Estimated by a model fitted to DFT

When tantalum arsenide (101) (I41md)/cesium fluoride (110) (Fm-3m) is calculated with ML-r2SCAN+rVV10 (remark: this method failed a lab check: work of separation), the work of separation is 0.3 J/m². We ran ML-r2SCAN+rVV10 on calcium hydride chloride (001) (P4/nmm)/antimony selenide (100) (Pnma) and found that its work of separation is 0.2 J/m².